These calculated values have been blurred a little, so none is exact

We ran approximate HSE06 on C in place of one Al atom next to a C_Al substitution in alpha-Al2O3 (R-3c) and found that its transition level below conduction band (+3/+2) is 7.87 eV. When a complex of Ga on the Si site and Mg substituting for Si in 4H-SiC (P63mc) is calculated with approximate HSE06, the energy of the 0/-1 transition above the valence band top is 0.59 eV. We ran approximate HSE06 on the Mg-on-Hf substitution and Ti at a site normally held by Hf side by side in monoclinic HfO2 and found that its binding energy (positive if they attract) (Mg_Hf(-2) + Ti_Hf(-1) → Mg_Hf–Ti_Hf(-3)) is -0.57 eV.